Approximate values from a learned model for real and hypothetical materials (not first-principles results)

FeCrSbO6 [P42nm] by ML-r2SCAN+U → vibrational Helmholtz free energy at 200 K 67.8 meV atom⁻¹
Ba₈PdMg₂ [C2/m, #12] by ML-r2SCAN → 66 component of the elastic stiffness tensor in Voigt notation 5.9 GPa
Mg₃Ag₈Sn [R3m, #160] by ML-r2SCAN → solar absorptance at zero transmittance 23.5 %
La₃Y₅O₁₂ [I2₁2₁2₁, #24] by ML-r2SCAN and HSE06 → highest longitudinal piezoelectric coefficient g 2 mV m/N
Ni2PdBi [P4/mmm] by ML-r2SCAN → interband part of Im ε(ω) at a photon energy of 0.5 eV 41.6
amorphous Hf37Ti27Zr18La18 oxide by ML-r2SCAN+rVV10 (remark: a learned potential made the glass) → average coordination number of the cations 6.39
Li₂CeF₆ [P3̄1m, #162] by ML-r2SCAN → energy spacing of the two uppermost valence bands 0.017 eV
ScNTe [P4/nmm, #129] by ML-r2SCAN → interband part of Im ε(ω) at a photon energy of 0.75 eV 3.72
amorphous Ta75Zr17Fe8 oxide by ML-r2SCAN+rVV10 (remark: a learned potential made the glass) → average coordination number of the cations 5.76
CaIrGaLi [C2/m, #12] by ML-r2SCAN → daylight transmission at 10 nm thickness 29.5 %
SrFe₃(PO₄)(SeO₄)(OH)₆ [R3m, #160] by ML-r2SCAN+U → energy separation to the next conduction band of the same spin 0.01 eV
Y₂ZnGa₂Ge [P6̄m2, #187] by ML-r2SCAN → average sound velocity 3.47 km/s
C₁₇H₈Cl₂S₃ [C2/c, #15] by ML-r2SCAN + spin-orbit coupling → magnitude of the conduction-band spin splitting 0.0 meV
Zn₃BeTe₄ [P4̄3m, #215] by ML-r2SCAN+rVV10 → vibrational Helmholtz free energy at 50 K 29.5 meV atom⁻¹
ordered SrI₁.₅Cl₀.₅ [Pmmn, #59] by ML-r2SCAN + spin-orbit coupling → spin-orbit-induced spin splitting in the valence band 0.00 meV
Sr2TeSe [P3m1] by ML-r2SCAN+rVV10 and r2SCAN → 12 component of the elastic stiffness tensor in Voigt notation 26 GPa
amorphous Sn52Co36P12 oxide by ML-r2SCAN+rVV10 (remark: a learned potential made the glass) → average bond length 1.994 angstrom
KSn2VF8 [P21], at 300 K by ML-r2SCAN+U → percentage contribution of tunneling to thermal conductivity 42.3
Y₂O₃(110)–Cd(0001) interface by ML-r2SCAN+rVV10 (remark: this method failed a lab check) → effective work of adhesion min(W_sep, 2γ_metal) 0.80 J/m^2
Cs2Ca4Po2Pt2O13 [Pc] by ML-r2SCAN+U → 11 component of the elastic stiffness tensor in Voigt notation 120 GPa
LaPdAu₃ [P2₁/m, #11] by ML-r2SCAN → minimum unscreened plasma energy over polarizations 3.08 eV
PtSi₂O₆ [P2₁/c, #14] by ML-r2SCAN → binding energy E_pol of a hole polaron 265 meV
SrAg₃Al₃ [P2₁/m, #11] by ML-r2SCAN → electrical resistivity times electron MFP 20.0 ×10⁻¹⁶ Ω m²
IrPt₅Zn₆ [Aem2, #39] by ML-r2SCAN → cohesion energy 4.19 eV per atom
Ti2Ba4Ge3 [C2/m] by ML-r2SCAN → interband part of Im ε(ω) at a photon energy of 1.5 eV 13.8
Ba₃Pd₈Ag [R3m, #160] by ML-r2SCAN → optical reflectivity R at 633 nm 50.8 %
La₃Au₄Bi₄ [Immm, #71] by ML-r2SCAN+rVV10 → cohesion energy 4.17 eV per atom
CaCr₃S(VS₄)₃ [P2₁/m, #11] by ML-r2SCAN+U → 12 component of the elastic stiffness tensor in Voigt notation 27 GPa
V₄Re₃Si₆Mo₃ [P6₃/mcm, #193] by ML-r2SCAN → dielectric loss factor ε″ at 633 nm wavelength 25.0
LiF(100) grown on Mg₂Si(111) by ML-r2SCAN+rVV10 → dipole potential step across the interface -1.34 eV
YNiIn [P-62m] by ML-r2SCAN → vibrational Helmholtz free energy at 100 K 17.9 meV atom⁻¹
TaPdCr [P6₃/mmc, #194] by ML-r2SCAN → bulk modulus −V(∂P/∂V) 180 GPa